Surrogate-model predictions

NdPt$_{2}$ (110)/RbSmO$_{2}$ (10$\bar{1}$4) junction / estimated r2SCAN+rVV10 (remark: this method failed a lab check: work of separation) / interfacial work of separation 1.25 J/m^2
RbTmS$_{2}$ (10$\bar{1}$4)/AlN (11$\bar{2}$0) junction / estimated r2SCAN+rVV10 / interfacial work of separation 0.89 J/m^2
KMgF$_{3}$ (110)/Si$_{3}$Ge (112) [diamond structure (110)] junction / estimated r2SCAN+rVV10 / interfacial work of separation 0.94 J/m^2
HfH$_{2}$ (101)/TiH$_{2}$ (101) junction / estimated r2SCAN+rVV10 / interfacial work of separation 2.56 J/m^2
cubic ZnS (111)B/Mg$_{3}$Sb$_{2}$ (0001) junction / estimated r2SCAN+rVV10 / interfacial work of separation 1.21 J/m^2
Mo$_{2}$N (001)/BaCu$_{2}$Se$_{2}$ (100) junction / estimated r2SCAN+rVV10 (remark: this method failed a lab check: work of separation) / interfacial work of separation 2.15 J/m^2
Fm-3m YH2(111) on Fm-3m Th(100) / estimated r2SCAN+rVV10 / interfacial work of separation 1.59 J/m^2
Tc (10$\bar{1}$0)/LaS (100) junction / estimated r2SCAN+rVV10 / interfacial work of separation 2.09 J/m^2
R-3m LiPb(11-20) on P3121 GeO2(10-11) / estimated r2SCAN+rVV10 (remark: this method failed a lab check: work of separation) / interfacial work of separation 1.87 J/m^2
Nb (110)/ZrPtGe (001) junction / estimated r2SCAN+rVV10 / interfacial work of separation 3.91 J/m^2
BaAg$_{5}$ (11$\bar{2}$1)/TaAs (001) junction / estimated r2SCAN+rVV10 / interfacial work of separation 2.13 J/m^2
Im-3m Na(111) on Pm-3m LaSn3(111) / estimated r2SCAN+rVV10 / interfacial work of separation 0.84 J/m^2
ScSe (100)/Ta$_{3}$AlC$_{2}$ (0001) junction / estimated r2SCAN+rVV10 / interfacial work of separation 2.12 J/m^2
SrRuO$_{3}$ (010)/W$_{2}$B (001) junction / estimated r2SCAN+rVV10 / interfacial work of separation 5.46 J/m^2
SiC (100) (F$\bar{4}$3m)/Hg$_{3}$S$_{2}$Cl$_{2}$ (100) junction / estimated r2SCAN+rVV10 / interfacial work of separation 2.55 J/m^2
Ba(110) on B-ended Mo2B(001) (CuAl2 structure) / estimated r2SCAN+rVV10 (remark: this method has passed no lab check, and failed one on pairs that react) / interfacial work of separation 2.2 J/m^2
MnAl (001)/Sr$_{2}$NI (11$\bar{2}$0) junction / estimated r2SCAN+rVV10 (remark: this method failed a lab check: work of separation) / interfacial work of separation 1.25 J/m^2
film of Pd (111) on TiAl-terminated Ti$_{3}$AlN (111) / estimated r2SCAN+rVV10 (remark: this method has passed no lab check, and failed one on pairs that react) / interfacial work of separation 5.26 J/m^2
Pb$_{3}$O$_{4}$ (100)/SrCN$_{2}$ (01$\bar{1}$2) junction / estimated r2SCAN+rVV10 / interfacial work of separation 0.7 J/m^2
Ni (100)/Nb$_{3}$B$_{2}$ (111) junction / estimated r2SCAN+rVV10 / interfacial work of separation 4.71 J/m^2
trigonal CaZn2As2 (10-11)/rhombohedral RbLaS2 (0001) / estimated r2SCAN+rVV10 / interfacial work of separation 0.17 J/m^2
Bi$_{2}$Ru$_{2}$O$_{7}$ (111)/Li$_{2}$PdO$_{2}$ (001) junction / estimated r2SCAN+rVV10 (remark: this method failed a lab check: work of separation) / interfacial work of separation 0.97 J/m^2
CaTi$_{2}$O$_{4}$ (010)/cubic GaN (100) junction / estimated r2SCAN+rVV10 (remark: this method failed a lab check: work of separation) / interfacial work of separation 3.61 J/m^2
cubic LaAlO$_{3}$ (100)/Bi$_{2}$SiO$_{5}$ (100) junction / estimated r2SCAN+rVV10 / interfacial work of separation 2.3 J/m^2